Wherever a method is named below, the value is a machine-learned estimate of what it would give, not a calculation or measurement. Some random noise has been added.

In this work, the binding energy Eb (neutral defects, > 0 is attractive) for S on Ge's site next to Sb on Ge's site in zinc-blende SiGe (F-43m, an ordered alloy) at the ML-HSE06 level is 0.3 eV.
For the E_bind (positive if bound) for neutral pair from neutral constituents of the Sb–Mo complex (Sb_Si–Mo_Si) in Si-I, ML-HSE06 yields 1.5 eV.
If ML-HSE06 is used for a complex of one vacancy and four Ga on adjoining lattice sites in diamond cubic silicon after capturing an interstitial Nb atom (remark: all defects neutral), the resulting stepwise interstitial binding energy is about 1.8 eV.
For a pair made of a substitutional Ba impurity at the Ge site and interstitial Co (Ba(Ge)–Co(i)) in zinc blende Si0.5Ge0.5 (F-43m, ordered arrangement of the alloy atoms), the Eb (energy cost of separating the pair) for neutral pair from neutral constituents at the ML-HSE06 level of theory is 2.4 eV.
Evaluating the interstitial trapping energy for the complex formed when an extra Cu atom between lattice sites joins a vacant site bordered by four S in substitutional positions in diamond-cubic Ge (#227) (remark: all defects neutral) with ML-HSE06 gives 1.56 eV.
